1. ScPd4Mn5 (P4/mmm, #123): ML-r2SCAN plasma frequency 3.1 eV
2. silver hydrogen difluoride (Pnnm, #58), (001) face, from the bulk band edges: ML-HSE06 ionization potential 7.7 eV
3. MgPdZnGa2 (P-3m1, #164): ML-r2SCAN bulk modulus 86 GPa
4. Y2In3N5 (P31m, #157): ML-r2SCAN, quasi-harmonic to first order mean linear thermal expansion at 300 K by r2SCAN 5 10⁻⁶/K